All results below come from a machine-learned surrogate that estimates what the named method would give; none is a calculation or measurement. Some random noise has been added.

With exchange and correlation described by estimated hybrid DFT (HSE06), the binding energy (positive if they attract) (between neutral defects) for the palladium–rhenium complex (Pd_Si–Re_Si) in zinc-blende SiGe (ordered mixed crystal) is about 0.6 eV.
With estimated hybrid DFT (HSE06), the attachment energy (one extra neutral interstitial joining a neutral cluster, positive if bound) for diamond-cubic Ge (Fd-3m) containing a single nickel interstitial attached to a vacant site bordered by four Si in substitutional positions is 3.9 eV.
The table lists the estimated hybrid DFT (HSE06) association energy for neutral defects (> 0 is attractive) for F on Ge's site next to Zn on Ge's site in zinc-blende SiGe (F-43m, an ordered alloy) as about 1.6 eV.
For Cu on C's site next to interstitial Cr in C (Fd-3m), we find the estimated hybrid DFT (HSE06) pair binding energy for neutral pair from neutral constituents (positive = bound) to be 5.35 eV.
The estimated hybrid DFT (HSE06) result for the binding energy (positive if they attract) (between neutral defects) of Cr at an interstitial site paired with Sc at an interstitial site in zinc-blende boron arsenide is 1.5 eV.
The estimated DFT (r2SCAN) result for the work of separation after relaxation of the Cu(111)/B-ended MgB2(10-14) (aluminium diboride structure) interface with 0.56 ML of oxygen (remark: not checked against measurements) is 0.6 J/m².
Note that the estimated hybrid DFT (HSE06) pairing energy (> 0 is attractive) for neutral pair from neutral constituents for H on Ge's site next to interstitial Zn in zinc-blende SiGe (F-43m, an ordered alloy) is about 4.1 eV.
The entry for Tl(0001) on Pd2Si(0001) (Fe2P structure) with 1.4e15 aluminum atoms per square centimetre trapped beneath the film (remark: not checked against measurements) records the estimated DFT (r2SCAN) interfacial work of separation (both surfaces relaxed, impurity retained by the one that binds it more strongly) as about 0.9 J/m².
The binding energy (positive if they attract) (between neutral defects) obtained with estimated hybrid DFT (HSE06) for the (Pd_Si + Ta_i) complex in diamond cubic Si is 1.69 eV.
In estimated hybrid DFT (HSE06), the E_bind (neutral pair from neutral constituents, positive means attraction) associated with the (Moᵢ–Oᵢ) defect complex in diamond cubic Si (Fd-3m, No. 227) is about 0.6 eV.
